Estimates for ideal, clean interfaces

Cu<sub>2</sub>SiSe<sub>3</sub>(010) (Cc) with a Cu<sub>2</sub>SnS<sub>3</sub>(010) (Cc) overlayer | ML-estimated r2SCAN+rVV10 | work of separation 1.25 J/m^2
YPo(100) (Fm-3m) with a Nb<sub>5</sub>Te<sub>4</sub>(110) (I4/m) overlayer | ML-estimated r2SCAN+rVV10 | work of separation 0.56 J/m^2
Sn(100) (I4<sub>1</sub>/amd) with a NbP(001) (I4<sub>1</sub>md) overlayer | ML-estimated r2SCAN+rVV10 | work of separation 3.01 J/m^2
RuAl<sub>2</sub>(111) (Fddd) with a Ru(10-10) (P6<sub>3</sub>/mmc) overlayer | ML-estimated r2SCAN+rVV10 (remark: this method failed a lab check: work of separation) | work of separation 4.04 J/m^2
Cd(0001)/MoSi<sub>2</sub>(101) (molybdenum disilicide structure) stack | ML-estimated r2SCAN+rVV10 (remark: this method has passed no lab check, and failed one on pairs that react) | work of separation 1.5 J/m^2
I4/mcm W2B(211) on P-6m2 WC(10-10) | ML-estimated r2SCAN+rVV10 | work of separation 5.38 J/m^2
CsBr(100) (Pm-3m) with a PrMg<sub>2</sub>(110) (Fd-3m) overlayer | ML-estimated r2SCAN+rVV10 (remark: this method failed a lab check: work of separation) | work of separation 0.48 J/m^2
Pmmn Ag3Sn(100) on P63/mmc MoSe2(0001) | ML-estimated r2SCAN+rVV10 (remark: this method failed a lab check: work of separation) | work of separation 0.52 J/m^2
Y<sub>3</sub>Ge<sub>5</sub>(011) (Fdd2) with a Ta<sub>2</sub>N(10-10) (P-31m) overlayer | ML-estimated r2SCAN+rVV10 | work of separation 2.98 J/m^2
MoO<sub>2</sub>(010) (P2<sub>1</sub>/c) with a TiAl<sub>3</sub>(112) (I4/mmm) overlayer | ML-estimated r2SCAN+rVV10 | work of separation 2.75 J/m^2
Zr<sub>2</sub>Ni(101) (I4/mcm) with a ZrAl<sub>3</sub>(001) (I4/mmm) overlayer | ML-estimated r2SCAN+rVV10 | work of separation 3.44 J/m^2
P63/mmc Ti2AlN(0001) on P6/mmm TaB2(0001) | ML-estimated r2SCAN+rVV10 | work of separation 7.23 J/m^2